Rough figures, taken from calculations and perturbed at random.

For a system consisting of a defect pair of F on the O site and an O vacancy defect in rutile germanium dioxide, the approximate PBE0 E(+1/+3) - E_VBM is 2.30 eV.
In this work, the E(0/+2) - E_VBM for a defect pair of H at an interstitial site and H at an interstitial site in rocksalt magnesium oxide at the approximate r²SCAN level is about 2.3 eV.
According to approximate r²SCAN, the E(-2/-1) - E_VBM for a defect pair of Sc on the Hf site and Ta on the Hf site in ferroelectric orthorhombic hafnium oxide equals 4.78 eV.
Approximate PBE0 | W on the Hf site in HZO (Pc, an ordered alloy) | E(+1/+2) - E_VBM | 3.2 eV
The approximate PBE0 E(-2/0) - E_VBM for a defect pair of Zr on the Hf site and an O self-interstitial in baddeleyite-type hafnium oxide is 2.44 eV.
[approximate HSE] The E(0/+1) - E_VBM for a defect pair of C on the O site and Mg on the Hf site in monoclinic hafnium oxide (P2_1/c) is about 3.66 eV.
If approximate PBE0 is used for a defect pair of Ga on the Al site and Ge on the Al site in α-alumina, the resulting E(-1/+1) - E_VBM is about 5.83 eV.
For the E(0/+1) - E_VBM of a defect pair of a C vacancy and H at an interstitial site in carbon (Fd-3m), approximate HSE yields 0.86 eV.
The approximate HSE prediction for the E(+1/+2) - E_VBM of a defect pair of a Si antisite on the C site and a Si antisite on the C site in 4H-silicon carbide is 0.96 eV.
The E(-2/-1) - E_VBM for a defect pair of S on the N site and a B vacancy defect in c-boron nitride, according to approximate r²SCAN, is 3.3 eV.
Note that the approximate PBE0 E(-3/-2) - E_VBM for a defect pair of Al on the Sn site and Zn on the Sn site in rutile tin dioxide (P4_2/mnm) is about 2.65 eV.
With the approximate r²SCAN functional, the E(+3/+4) - E_VBM for a defect pair of Ga on the Hf site and N on the O site in HZO (Pc, an ordered alloy) (remark: Ga_Hf–N_O(+4) has rearranged away from the named sites) works out to 0.10 eV.
